ML-DFT-HSE06 gives Li₂VO₃(OH) [P2₁, no. 4] a high-frequency relative permittivity of 2.7.